Neural-network predictions for real and hypothetical materials.

Ca8La4Mg3AgIr (space group Cm) by ML-DFT-r2SCAN → plasma frequency 1.57 eV
TiNbRh2Si4 (space group Immm, orthorhombic) by ML-DFT-r2SCAN → plasma frequency 2.71 eV
TiInZn6 (space group Amm2) by ML-DFT-r2SCAN → plasma frequency 3.96 eV
Pd2AgAu (space group I4/mmm, tetragonal) by ML-DFT-r2SCAN → plasma frequency 5.92 eV
Y2RhIr4B4 (space group Fmmm, orthorhombic) by ML-DFT-r2SCAN → plasma frequency 3.15 eV
Ba4Zn8Cu3Ni2Pt3 (space group P-42m, tetragonal) by ML-DFT-r2SCAN → plasma frequency 3.60 eV
Mo3N4 (space group P-3m1, trigonal) by ML-DFT-r2SCAN → plasma frequency 3.33 eV
La2Sc4AlAsPd6Pt2 (space group I4mm, tetragonal) by ML-DFT-r2SCAN → plasma frequency 3.05 eV
PdTl4P (space group C2/m, monoclinic) by ML-DFT-r2SCAN → plasma frequency 3.78 eV
HfPt5Ge (space group P4/mmm) by ML-DFT-r2SCAN → plasma frequency 2.78 eV
CuAsS (space group Pnma, orthorhombic) by ML-DFT-r2SCAN → plasma frequency 0.60 eV
WMoIrPt (space group Pmmm, orthorhombic) by ML-DFT-r2SCAN → plasma frequency 6.21 eV
Bi2PdSe2S2 (space group C2/m) by ML-DFT-r2SCAN → plasma frequency 1.77 eV
YAu2Al4Si (space group P4/nmm, tetragonal) by ML-DFT-r2SCAN → plasma frequency 4.37 eV
Fe3Co4 (space group Cm, monoclinic) by ML-DFT-r2SCAN → plasma frequency 6.83 eV
NiAu3Ge4 (space group C2/m, monoclinic) by ML-DFT-r2SCAN → plasma frequency 5.41 eV